# Neural-network predictions for known or invented materials (not simulated directly)

We ran ML-r2SCAN and r2SCAN+rVV10 on WMo3Se2S6 (P-6m2) and found that its ion-clamped dielectric constant is 12.
We ran ML-r²SCAN on the Hf3Y/amorphous hafnium oxide interface (remark: a learned potential made the glass; this method failed a lab check) and found that its effective work function of the metal on the dielectric is 3.4 eV.
We ran ML-HSE06 + SOC on the Si1−xGex (x = 0.9375)/silicon heterojunction (substrate: Ge(001)) (remark: this method failed a lab check) and found that its conduction band offset ΔE_c (positive if lower in Si0.0625Ge0.9375) is -0.8 eV.
When amorphous Hf0.55Al0.45O1.06N0.476 is calculated with ML-r2SCAN with HSE06's shift (remark: a learned potential made the glass; this method failed a lab check), the estimated optical band gap E_g from the Tauc plot is 3.9 eV.
We ran ML-r²SCAN on the Hf-Nb-Al compound HfNbAl4 (#216) and found that its estimated band gap is 0.0 eV.
When the Mn_S + S_Mn antisite pair in MnGa2Se2S2 (#5) (charge: 0) is calculated with ML-r2SCAN+rVV10, the formation energy of a close antisite pair is 4.4 eV.
We ran ML-r2SCAN+U on lanthanum manganese fluoride (LaMnF6) (#62) and found that its estimated band gap is 2.0 eV.
We ran ML-r²SCAN on Zr5CBi3 (#193) and found that its plasma frequency ω_p is 2.3 eV.
We ran ML-r2SCAN+rVV10 on the P4/mmm iron platinum (101)/Fm-3m magnesium oxide (100) interface (remark: this method failed a lab check) and found that its ideal work of separation (W_sep) is 1.0 J/m².
When the interface between cobalt aluminide (110) and Ca-terminated calcium stannate (010) is calculated with ML-r2SCAN+rVV10 (remark: this method failed a lab check), the separation work is 1.1 J/m².
When silver mercury aluminum selenide (AgHgAlSe3) (#20) is calculated with ML-r2SCAN+rVV10, the heat of formation is -0.5 eV/atom.
When the tin(101)–1L-arsenene interface is calculated with ML-r2SCAN+rVV10 with HSE06 band edges (remark: this method failed a lab check), the Schottky barrier to the conduction band is 0.7 eV.
We ran ML-r2SCAN+rVV10 with HSE06 band edges on interstitial Be in CdBeTe2 (I-42d) (remark: further charges may be stable) and found that its (0/-) thermodynamic transition level above the valence band edge is 2.1 eV.
When amorphous Ta60C26Al14 oxide is calculated with ML-r2SCAN with HSE06's shift (remark: a learned potential made the glass; this method failed a lab check), the estimated optical band gap E_g from the Tauc plot is 4.8 eV.
When the N_{Se} defect in MnAs2Se4 (#12) is calculated with ML-r2SCAN with HSE06 band edges (remark: further charges may be stable), the (0/-) thermodynamic transition level above the valence band edge is 0.0 eV.
When a chromium diphosphide contact to diamond(001) is calculated with ML-r2SCAN with HSE06 band edges (remark: this method failed a lab check), the Schottky barrier to the conduction band is 4.0 eV.
We ran ML-r²SCAN on Sc3B4Sb (#187) and found that its plasma frequency ω_p is 4.3 eV.
When Zr7Si4P4 (#12) is calculated with ML-r²SCAN, the estimated band gap is 0.0 eV.
We ran ML-r2SCAN+rVV10 on the Cmcm scandium monogermanide (010)/Fm-3m magnesium stannide (110) interface (remark: this method failed a lab check) and found that its ideal work of separation (W_sep) is 1.2 J/m².
We ran ML-r²SCAN on amorphous 30.7Al2O3·57.1SiO2·12.1La2O3 (remark: a learned potential made the glass) and found that its estimated bandgap with tail states is 4.3 eV.
When an Er5Si3 contact to silicon(001), with S segregation is calculated with ML-r2SCAN with HSE06 band edges (remark: this method failed a lab check; 4f levels left out), the Schottky barrier to the conduction band is 0.2 eV.
When rubidium tin iridium oxide (Rb2SnIr3O12) (#166) is calculated with ML-r²SCAN, the bulk modulus B is 114 GPa.
We ran ML-r2SCAN+rVV10 with HSE06 band edges on monolayer GaTe on Tl(10-10) (remark: this method failed a lab check) and found that its Schottky barrier to the conduction band is 0.4 eV.
When the V-Pd-Pt compound V2Pd3Pt (#51) is calculated with ML-r²SCAN, the plasma frequency ω_p is 2.7 eV.